# Output of a DFT surrogate for known or invented materials (not first-principles results)

Mo(110)/cubic GeTe(111) stack by ML-r2SCAN+rVV10 (remark: this method failed a lab check) -> work of separation 2.5 J/m²
GdAlO3(110)/ScRh3(111) stack by ML-r2SCAN+rVV10 (remark: this method failed a lab check) -> work of separation 2.4 J/m²
In(110)/BaSnO3(100) stack by ML-r2SCAN+rVV10 (remark: this method failed a lab check) -> work of separation 1.3 J/m²
Au(100)/CaAgP(10-10) stack by ML-r2SCAN+rVV10 (remark: this method failed a lab check) -> work of separation 2.2 J/m²
P-3m1 CaCd2P2(0001) on Im-3 IrAs3(100) by ML-r2SCAN+rVV10 (remark: this method failed a lab check) -> work of separation 1.1 J/m²
LaPb3(100)/Ca3BiN(110) stack by ML-r2SCAN+rVV10 (remark: this method failed a lab check) -> work of separation 1.0 J/m²
PrScO3(101)/Ge(110) stack, lattice match 2 by ML-r2SCAN+rVV10 (remark: this method failed a lab check) -> work of separation 1.3 J/m²
MgCu2(100)/GeF2(011) stack by ML-r2SCAN+rVV10 (remark: this method failed a lab check) -> work of separation 1.3 J/m²
Cmcm NiB(010) on Pbca ZnSb(001) by ML-r2SCAN+rVV10 (remark: this method failed a lab check) -> work of separation 1.4 J/m²
ScGe(010)/Ni3Sn4(100) stack, lattice match 4 by ML-r2SCAN+rVV10 (remark: this method failed a lab check) -> work of separation 2.6 J/m²
Pm-3n V3Sn(110) on I4/mmm Ca4P2O(001) by ML-r2SCAN+rVV10 (remark: this method failed a lab check) -> work of separation 2.0 J/m²
CsAu(100)/LaNbO4(010) stack by ML-r2SCAN+rVV10 (remark: this method failed a lab check) -> work of separation 0.5 J/m²
Pnma LaRhO3(110) on F-43m GaP(100), fit 2 by ML-r2SCAN+rVV10 (remark: this method failed a lab check) -> work of separation 2.1 J/m²
Ti2AlN(0001)/HfGeO4(001) stack by ML-r2SCAN+rVV10 (remark: this method failed a lab check) -> work of separation 3.7 J/m²
hexagonal NbN(10-10)/Ti3InN(111) stack by ML-r2SCAN+rVV10 (remark: this method failed a lab check) -> work of separation 4.3 J/m²
V2AlC(10-10)/Nb4O5(100) stack by ML-r2SCAN+rVV10 (remark: this method failed a lab check) -> work of separation 2.7 J/m²
Fm-3m Al(111) on I4/mmm Ca4Sb2O(001) by ML-r2SCAN+rVV10 (remark: this method failed a lab check) -> work of separation 0.8 J/m²
KNdTe2(0001)/TiO2(100) (P42/mnm) stack by ML-r2SCAN+rVV10 (remark: this method failed a lab check) -> work of separation 0.4 J/m²
V(100)/RbCl(100) stack, lattice match 2 by ML-r2SCAN+rVV10 (remark: this method failed a lab check) -> work of separation 0.4 J/m²
Al(111)/ScTaO4(010) stack by ML-r2SCAN+rVV10 (remark: this method failed a lab check) -> work of separation 0.8 J/m²
CaZn2P2(10-11)/trigonal SiO2(01-11) stack, lattice match 3 by ML-r2SCAN+rVV10 (remark: this method failed a lab check) -> work of separation 1.2 J/m²
Pm-3m NiAl(110) on Im-3 IrP3(110) by ML-r2SCAN+rVV10 (remark: this method failed a lab check) -> work of separation 2.4 J/m²
R-3m PtCoO2(0001) on P4/mmm CuAu(001) by ML-r2SCAN+rVV10 (remark: this method failed a lab check) -> work of separation 5.6 J/m²
ScN(100)/triclinic HfZrO4(101) [baddeleyite (-101)] stack by ML-r2SCAN+rVV10 (remark: this method failed a lab check) -> work of separation 1.7 J/m²